At the ML-HSE level, Te0.55S0.25Ga0.11Sb0.09 glass (remark: a learned potential made the glass) shows a predicted bandgap without tail states of 1.34 eV.
At the ML-HSE level, Te0.83Ge0.09Si0.08 glass (remark: a learned potential made the glass) shows a predicted bandgap without tail states of 1.30 eV.
At the ML-r2SCAN+D3 level, Se0.56As0.29S0.15 glass (remark: a learned potential made the glass) shows a predicted bandgap without tail states of 1.70 eV.
According to ML-r2SCAN+D3, Te0.41Ge0.33Sb0.17Si0.09 glass (remark: a learned potential made the glass) has a predicted bandgap without tail states of 1.01 eV.
At the ML-HSE level, Te0.69Si0.16As0.15 glass (remark: a learned potential made the glass) shows a predicted bandgap without tail states of 1.47 eV.
According to ML-HSE, Ge0.54Si0.23Se0.17Ga0.06 glass (remark: a learned potential made the glass) has a predicted bandgap without tail states of 1.73 eV.
According to ML-HSE, Al0.31Si0.28Sc0.23Ti0.18O1.73 glass (remark: a learned potential made the glass) has a predicted E_gap (incl. tail states) of 4.61 eV.
At the ML-HSE level, amorphous Al71Mg16Si13 oxide (remark: a learned potential made the glass) shows a predicted E_gap (incl. tail states) of 5.16 eV.
At the ML-HSE level, aluminum lanthanum oxynitride glass (Al0.86La0.14O1.018N0.321) (remark: a learned potential made the glass) shows a predicted E_gap (incl. tail states) of 4.07 eV.
At the ML-HSE level, Al0.62Si0.33Y0.05O1.67 glass (remark: a learned potential made the glass) shows a predicted E_gap (incl. tail states) of 5.56 eV.
According to ML-r²SCAN, amorphous Al63Si33Sc4 oxide (remark: a learned potential made the glass) has a predicted E_gap (incl. tail states) of 4.38 eV.
At the ML-r2SCAN+D3 level, amorphous Si21Sb7S64Te8 (remark: a learned potential made the glass) shows a predicted bandgap without tail states of 2.12 eV.
At the ML-HSE level, amorphous Si15Sb13As7Te65 (remark: a learned potential made the glass) shows a predicted bandgap without tail states of 1.47 eV.
At the ML-HSE level, amorphous Sb64Al36 oxynitride with 24% N (remark: a learned potential made the glass) shows a predicted E_gap (incl. tail states) of 2.92 eV.
According to ML-HSE, silicon lanthanum oxynitride glass (Si0.72La0.28O1.284N0.384) (remark: a learned potential made the glass) has a predicted E_gap (incl. tail states) of 4.58 eV.
According to ML-HSE, silicon lanthanum titanium oxynitride glass (Si0.69La0.27Ti0.04O1.221N0.429) (remark: a learned potential made the glass) has a predicted E_gap (incl. tail states) of 3.96 eV.
At the ML-r²SCAN level, amorphous Sc67Ge33 oxynitride with 29% N (remark: a learned potential made the glass) shows a predicted E_gap (incl. tail states) of 3.03 eV.
At the ML-r²SCAN level, Al0.36Mg0.33Zn0.22Ti0.09O1.27 glass (remark: a learned potential made the glass) shows a predicted E_gap (incl. tail states) of 3.34 eV.
According to ML-r²SCAN, Si0.48Al0.37Ti0.15O1.63N0.12 glass (remark: a learned potential made the glass) has a predicted E_gap (incl. tail states) of 2.58 eV.
According to ML-r²SCAN, amorphous Ge45Al39V16 oxynitride with 10% N (remark: a learned potential made the glass) has a predicted E_gap (incl. tail states) of 2.67 eV.
At the ML-HSE level, amorphous Sb31Se69 (remark: a learned potential made the glass) shows a predicted bandgap without tail states of 1.41 eV.
According to ML-HSE, amorphous Si86Y14 oxide (remark: a learned potential made the glass) has a predicted E_gap (incl. tail states) of 6.06 eV.
At the ML-r²SCAN level, amorphous Sr79Si21 oxynitride with 25% N (remark: a learned potential made the glass) shows a predicted E_gap (incl. tail states) of 2.00 eV.
At the ML-r²SCAN level, amorphous Al43Sc37Ta20 oxynitride with 23% N (remark: a learned potential made the glass) shows a predicted E_gap (incl. tail states) of 3.07 eV.